ZrO2 (P42/nmc), Cl on O's site, in the growth that favours it most by ML-r2SCAN with HSE06 band edges (remark: further charges may be stable) → E_form (E_F at midgap) 0.9 eV
tetragonal ordered Sn0.5Si0.5S2 (I-4, no. 82) by ML-DFT-r2SCAN → ε_∞ (r2SCAN) 5.2
LaS on top of SiGe (001) by ML-DFT-r2SCAN → interfacial energy 0.7 J/m^2
amorphous SiO2/HfO2 with a mixed-oxide dipole layer (75% Lu, 25% La) by ML-DFT-r2SCAN (remark: a learned potential made the glass; this method failed a lab check; the HfO2 is largely crystalline) → threshold voltage shift ΔV_th -0.35 V
monoclinic ordered Sr3Al0.5Ga0.5IrO6 (C2/c, no. 15) by ML-DFT-HSE06 → optical dielectric constant 4.0
amorphous Zr82La18 oxynitride with 11% N by ML-r2SCAN+rVV10 (remark: a learned potential made the glass) → Young modulus 126 GPa
triclinic Cu1 O14 S2 Sc2 Te2 (P-1, no. 2) by ML-r2SCAN+U and HSE06 → ε(0) 10
Zn0.375Hg0.625S/AlP0.1875As0.8125 heterojunction grown on InP(001) by ML-HSE06+SOC (remark: this method failed a lab check) → conduction band discontinuity ΔE_c (positive if higher in AlAs0.8125P0.1875) 1.0 eV
rhombohedral Ba1 Br3 Cl3 Pd1 (R-3m, no. 166) by ML-DFT-HSE06 → estimated band gap 1.4 eV
Ni3Sb on top of F-terminated diamond (110) by ML-DFT-r2SCAN → interfacial energy -3.7 J/m^2
hexagonal Co3 N1 (P6_322, no. 182), nitrogen diffusion via vacancies, path: the easiest by ML-r2SCAN on a learned potential's paths → migration energy 1.6 eV
NiSi2 (110)/single-layer WSSe (Se side down) junction by ML-r2SCAN+rVV10 → unrelaxed work of separation W_sep 0.4 J/m^2
CaTi4Sn3O12 (P21/m), (110) surface, from the bulk band edges by ML-DFT-r2SCAN → ionization energy 5.4 eV
a-Si0.64Lu0.36O1.087N0.488 by ML-DFT-r2SCAN (remark: a learned potential made the glass) → zero-frequency dielectric constant 10
orthorhombic Ga1 O3 Y1 (Pnma, no. 62) by ML-DFT-r2SCAN → average linear thermal expansion coefficient at 300 K 8 ppm/°C
tetragonal Al1 Pd2 Sn1 Sr1 (P4/nmm, no. 129) by ML-DFT-r2SCAN → modulus of rigidity 21 GPa